Machine-learning estimates, not calculations

We ran ML-predicted r2SCAN+rVV10 on P42/mnm GeO2(110) on Fm-3m SrF2(110) and found that its work of separation is 0.66 J/m².

When Pd3Sn (111) grown on ScAl3C3 (0001) is calculated with ML-predicted r2SCAN+rVV10 (remark: this method failed a lab check: work of separation), the work of separation is 1.91 J/m².

We ran ML-predicted r2SCAN+rVV10 on Pd3Sn (100) grown on SrTl (100) and found that its work of separation is 3.02 J/m².

When SrCN2 (11-20) grown on BeF2 (10-10) is calculated with ML-predicted r2SCAN+rVV10, the work of separation is 0.91 J/m².

When MoP2 (021) grown on AlN (10-10) is calculated with ML-predicted r2SCAN+rVV10 (remark: this method failed a lab check: work of separation), the work of separation is 1.81 J/m².

When ZrTe (10-10) grown on Cu3TaS4 (110) is calculated with ML-predicted r2SCAN+rVV10 (remark: this method failed a lab check: work of separation), the work of separation is 0.51 J/m².

We ran ML-predicted r2SCAN+rVV10 on Fm-3m CoSi2(110) on I-42d CaGeN2(001) (remark: this method failed a lab check: work of separation) and found that its work of separation is 2.51 J/m².

We ran ML-predicted r2SCAN+rVV10 on ScGe (111) grown on Pd2B (010) and found that its work of separation is 2.37 J/m².